| Crystal | Space group | Theory | Pressure coefficient of the band gap dE_g/dP [meV/GPa] |
|---|---|---|---|
| SrZnO20 | Cc | ML-r²SCAN+rVV10 | -25 |
| Ga9O2Se13Tl3 | P-6, #174 | ML-r²SCAN | 6 |
| EuHgS4Si | Pnma, #62 | ML-r²SCAN+rVV10 | -12 |
| AsB24H25Mg2Na2 | P-1, #2 | ML-r²SCAN | 56 |
| Bi6Mo2O15 | P1, #1 | ML-r²SCAN+rVV10 | -87 |
| C7H9AsO2 | P-1 | ML-r²SCAN+rVV10 | -128 |
| GeIn2Na2Se6 | Cc, #9 | ML-r²SCAN+rVV10 | -30 |
| FRhSe | P21/c, #14 | ML-r²SCAN | -4 |